About these data: all values are estimated by a machine-learned model of the named method and are neither calculated nor measured. Some random noise has been added.

Modelling a Cu vacancy complexed with Ag incorporated on the Cu sublattice in cuprite (Cu$_2$O) with ML-HSE06, one finds that the binding energy (positive if they attract) (between neutral defects) is 0.4 eV.
Question: For Na on Ga's site next to Se on O's site in β-Ga2O3 (C2/m), what is the pair binding energy (neutral defects, positive means attraction) in ML-HSE06? Answer: 0.3 eV.
Evaluating the complex binding energy for neutral pair from neutral constituents (isolated defects minus complex) for the complex formed by interstitial W and a substitutional S impurity at the Te site in zinc telluride (ZnTe) with ML-HSE06 gives about 0.3 eV.
For a complex of silicon replacing phosphorus and copper replacing gallium in zinc blende GaP, the binding energy E_b (neutral defects, isolated defects minus complex) at the ML-HSE06 level of theory is 0.4 eV.
As for a substitutional N impurity at the O site complexed with a substitutional B impurity at the Ga site in beta-Ga₂O₃ (C2/m), the complex binding energy (neutral defects, energy cost of separating the pair) with ML-HSE06 comes out at 0.3 eV.
Property: binding energy for neutral pair from neutral constituents (> 0 is attractive); system: Ba on Si's site next to Ge on Si's site in 3C-SiC (F-43m); ML-HSE06 value: -0.28 eV.
For Co_i–Li_Zr in hafnium zirconate (HfZrO4) (No. 7, atomically ordered alloy), the pair binding energy for neutral pair from neutral constituents (positive means attraction) at the ML-HSE06 level of theory is 6.3 eV.
Going by ML-HSE06, the binding energy (positive if they attract) (between neutral defects) for the As_Ce–H_O center in ceria (CeO2) should be 2.4 eV.
Property: binding energy (positive if they attract) (between neutral defects); system: the Zn_i-N_P complex in zinc-blende indium monophosphide (F-43m); ML-HSE06 value: 0.47 eV.
